# ML estimates for materials that may not exist (not simulated directly)

- amorphous P<sub>67</sub>C<sub>18</sub>N<sub>15</sub> (mass density 2.483 g cm⁻³): ML-r2SCAN+rVV10 (remark: a learned potential made the glass) modulus of elasticity 131 GPa
- amorphous Y<sub>2</sub>O<sub>3</sub>-SiO<sub>2</sub>-HfO<sub>2</sub> (molar ratio 53.8:27.7:18.5): ML-r2SCAN+rVV10 (remark: a learned potential made the glass) formation energy -3.70 eV atom⁻¹
- ThN(111) on a BaAl<sub>2</sub>O<sub>4</sub>(0001) substrate: ML-r2SCAN+rVV10 (remark: this method failed a lab check) work per unit area to separate the interface into two free surfaces 2.36 J/m^2
- MgCN<sub>2</sub>(11-20)/rhombohedral Al<sub>2</sub>O<sub>3</sub>(0001) heterojunction: ML-r2SCAN+rVV10 with HSE06 band edges ΔE<sub>v</sub> (film relative to the substrate) 1.63 eV
- a-SiO<sub>2</sub>/a-HfO<sub>2</sub> (Te oxide layer): ML-r²SCAN (remark: a learned potential made the glass; this method failed a lab check; the HfO2 is largely crystalline) V<sub>t</sub> shift -0.913 V
- monolayer WSi<sub>2</sub>N<sub>4</sub> supported on Cu<sub>3</sub>Au(111): ML-r2SCAN+rVV10 with HSE06 band edges (remark: this method failed a lab check) Φ<sub>Bn</sub> 1.38 eV
- a-SiO<sub>2</sub>/(Ge,Ba)O<sub>x</sub>/a-HfO<sub>2</sub> (Ge:Ba = 75:25 in the interlayer): ML-r²SCAN (remark: a learned potential made the glass; this method failed a lab check; the HfO2 is largely crystalline) V<sub>t</sub> shift -0.517 V
- Al0.75Ga0.25As/GaAs0.3125P0.6875 on Al0.75Ga0.25P(001): ML-HSE06 with spin–orbit coupling (remark: this method failed a lab check) ΔE<sub>v</sub> (first layer relative to the second layer) 0.01 eV
- (01-12)-oriented Bi<sub>8</sub>IrPd<sub>8</sub>Y<sub>7</sub> surface in R3m, #160: ML-r²SCAN specific surface energy 1.01 J/m^2
- SnO (tin monoxide) in Pbcm, No. 57, Sn diffusion via vacancies, ion charge: 2, path: the easiest: ML-r2SCAN+rVV10 on a learned potential's paths migration energy 0.62 eV
- Ba<sub>2</sub>Zn<sub>2</sub>P<sub>2</sub>O in C2/m, No. 12, calculated at 300 K: ML-r²SCAN isotopically pure lattice thermal conductivity 2.83 W/(m K)
- Be<sub>2</sub>Al<sub>3</sub>As<sub>3</sub>Te<sub>2</sub> in R3m, No. 160, Te-on-Be antisite defect, under the most favorable growth conditions for the defect: ML-r2SCAN with HSE06 band edges (remark: further charges may be stable) ΔH<sub>f</sub> (E<sub>F</sub> = E<sub>VBM</sub> + E<sub>g</sub>/2) 2.57 eV
- film of CuAu<sub>3</sub>(100) on BaSrTi<sub>2</sub>O<sub>6</sub>(110) [perovskite (100)]: ML-r2SCAN+rVV10 with HSE06 band edges (remark: this method failed a lab check) Φ<sub>Bn</sub> 0.22 eV
- U<sub>2</sub>Ta<sub>6</sub>O<sub>19</sub> in Cmcm, No. 63: ML-r2SCAN+U shear modulus G 81 GPa
- amorphous Fe72B19W9: ML-r²SCAN (remark: a learned potential made the glass) formation energy 0.10 eV atom⁻¹
- a-Al<sub>2</sub>O<sub>3</sub>–W<sub>3</sub>Cd interface, with 4.5 interfacial O atoms per nm²: ML-r²SCAN (remark: a learned potential made the glass) ideal work of separation with unrelaxed surfaces 2.11 J/m^2
- HgVF5 in C2221: ML-r2SCAN+rVV10 m<sub>e</sub>* 6.6 m0
- CaSnAsP in Cc: ML-HSE06 high-frequency dielectric constant 8.8
- amorphous SiO2/HfO2 with an oxide layer of 75% Al and 25% Nd: ML-r²SCAN (remark: a learned potential made the glass; this method failed a lab check; the HfO2 is largely crystalline) V<sub>t</sub> shift -0.125 V
- AlAs<sub>0.3125</sub>Sb<sub>0.6875</sub>/AlAs<sub>0.75</sub>P<sub>0.25</sub>, coherently strained to (001)-oriented GaAs: ML-HSE06 with spin–orbit coupling (remark: this method failed a lab check) ΔE<sub>v</sub> (first layer relative to the second layer) 1.14 eV
- Sr<sub>5</sub>Bi<sub>2</sub>PbO in Amm2, No. 38: ML-r2SCAN+rVV10 E<sub>f</sub> -1.46 eV atom⁻¹
- YPSe<sub>4</sub> in I4<sub>1</sub>/acd, No. 142: ML-r²SCAN hole effective mass 1.41 m0
- amorphous Sb<sub>54</sub>Te<sub>28</sub>Ge<sub>18</sub>: ML-r2SCAN+rVV10 (remark: a learned potential made the glass) formation energy 0.09 eV atom⁻¹
- LaIr2 on F-terminated diamond(110): ML-r2SCAN with HSE06 band edges (remark: this method failed a lab check) Φ<sub>Bn</sub> 0.80 eV
- Pb(111) bonded to BaWO<sub>4</sub>(101): ML-r2SCAN+rVV10 with HSE06 band edges Φ<sub>Bn</sub> 2.71 eV
- (NH4)2IrCl6 in P21: ML-HSE06 predicted VBM–CBM gap 1.44 eV
- HfFeLa in Pnma: ML-r2SCAN, quasi-harmonic to first order α<sub>V</sub>/3 at 300 K (r2SCAN) 9.3 ×10⁻⁶ K⁻¹
- amorphous As59Ta41 oxide: ML-r²SCAN (remark: a learned potential made the glass) formation energy -2.32 eV atom⁻¹
- BaCsGaF<sub>6</sub> in P3m1, No. 156, F monovacancy, under the most favorable growth conditions for the defect: ML-r2SCAN with HSE06 band edges (remark: further charges may be stable) ΔH<sub>f</sub> (E<sub>F</sub> = E<sub>VBM</sub> + E<sub>g</sub>/2) -0.15 eV
- Li<sub>2</sub>Ga<sub>3</sub>Ni<sub>2</sub>GeC<sub>3</sub> in P3m1, No. 156: ML-r2SCAN, quasi-harmonic to first order α<sub>V</sub>/3 at 300 K (r2SCAN) 12.4 ×10⁻⁶ K⁻¹
- C<sub>19</sub>H<sub>17</sub>NS in P-1, No. 2: ML-r2SCAN, over all directions m<sub>e</sub>* 5.8 m0
- La3ZnGaS7 in P63: ML-HSE06 high-frequency dielectric constant 6.05